Neural-network predictions for possibly hypothetical materials (not first-principles results)

When cubic ordered Mg0.75Hg0.25S (space group P-43m) is calculated with ML-r²SCAN, the max. energy harvesting FoM is 1.8 GPa.

We ran ML-r2SCAN+rVV10 and r2SCAN on orthorhombic Ba2GaSe5Tb (space group Cmc21) and found that its max. energy harvesting FoM is 0.6 GPa.

We ran ML-r²SCAN on monoclinic P11Zn3 (space group Cm) and found that its max. energy harvesting FoM is 0.3 GPa.

When monoclinic KO9P3 (space group Cc) is calculated with ML-r2SCAN and HSE06, the max. energy harvesting FoM is 1.0 GPa.

We ran ML-r2SCAN+U and HSE06 on monoclinic BeMn2O5Zr (space group Cm) and found that its max. energy harvesting FoM is 6.7 GPa.

We ran ML-r²SCAN on MgSbF5 (space group Cc) and found that its max. energy harvesting FoM is 1.9 GPa.

When cubic ordered Cd0.25Mg0.75Te (space group P-43m) is calculated with ML-r2SCAN+rVV10 and r2SCAN, the max. energy harvesting FoM is 0.2 GPa.

We ran ML-r2SCAN+rVV10 and r2SCAN on triclinic Ga2STe3Zn (space group P1) and found that its max. energy harvesting FoM is 0.1 GPa.